ML-r2SCAN+rVV10 with HSE06 band edges predicts that Cu3Au(111) on Si2N2O(010) (sinoite structure) has an n-SBH of 4.4 eV.

ML-r2SCAN+rVV10 with HSE06 band edges predicts that Sb(0001)/Zr-terminated CaZrO3(010) has an n-SBH of 3.0 eV.

ML-r2SCAN+rVV10 with HSE06 band edges predicts that Pb(001)/NaTaO3(010) has an n-SBH of 0.6 eV.

ML-r2SCAN+rVV10 with HSE06 band edges predicts that Ag(111)/MgCO3(10−14) has an n-SBH of 2.7 eV.

ML-r2SCAN+rVV10 with HSE06 band edges gives Pb(001) on ThO2(111) (fluorite structure) an n-SBH of 2.6 eV.

ML-r2SCAN+rVV10 with HSE06 band edges gives Cu(111)/α-cristobalite-type SiO2(001) an n-SBH of 3.4 eV.

ML-r2SCAN+rVV10 with HSE06 band edges gives Mo(110)/tetragonal zirconia-type ZrO2(001) an n-SBH of 1.3 eV.

ML-r2SCAN+rVV10 with HSE06 band edges predicts that CuPd(110) on SiO2(100) (rutile structure) has an n-SBH of 2.5 eV.

ML-r2SCAN+rVV10 with HSE06 band edges predicts that Cd(0001)/LiNbO3(11−20) has an n-SBH of 0.5 eV.

ML-r2SCAN+rVV10 with HSE06 band edges gives Pt(111)/SrF2(111) an n-SBH of 4.7 eV.

ML-r2SCAN+rVV10 with HSE06 band edges predicts that Ru(0001) on LaAlO3(10−10) (rhombohedral perovskite structure) has an n-SBH of 2.1 eV.

ML-r2SCAN+rVV10 with HSE06 band edges predicts that Co(0001) on CaMoO4(112) (scheelite structure) has an n-SBH of 0.7 eV.

ML-r2SCAN+rVV10 with HSE06 band edges predicts that In(101)/rutile-type GeO2(100) has an n-SBH of -0.3 eV.

ML-r2SCAN+rVV10 with HSE06 band edges predicts that Bi(0001)/ZnO(10−10) has an n-SBH of 0.3 eV.

ML-r2SCAN+rVV10 with HSE06 band edges gives Pb(001)/α-cristobalite-type SiO2(101) an n-SBH of 3.4 eV.

ML-r2SCAN+rVV10 with HSE06 band edges gives In(101) on MgCO3(10−14) (calcite structure) an n-SBH of 2.3 eV.